Learned estimates of DFT results for materials that may not exist (not calculations).

formula	space group	functional	result
Ge2W3O13	P1	ML-r2SCAN+rVV10 and r2SCAN	Frohlich coupling strength for holes 5.1
C<sub>4</sub>ScTaTi<sub>2</sub>	P2/m	ML-r2SCAN	550 nm reflectance 45.3 %
Be<sub>2</sub>CrIrO<sub>6</sub>	P-1	ML-r2SCAN	ratio of bulk modulus to shear modulus 1.96
Ga<sub>2</sub>NiRh<sub>5</sub>Sc<sub>10</sub>	R-3m	ML-r2SCAN	550 nm reflectance 39.5 %